{"formula": "Bi2Se3 (bismuth selenide)", "sg": "Pnma", "case": "substitutional vanadium on the bismuth site", "xc": "ML-r2SCAN+rVV10 with HSE06 band edges", "remark": "further charges may be stable", "charge-state transition level (0/-) referenced to the VBM [eV]": 0.98}
{"formula": "AgCaSi", "sg": "R3m", "xc": "ML-r2SCAN meta-GGA", "shear modulus of elasticity [GPa]": 33.2}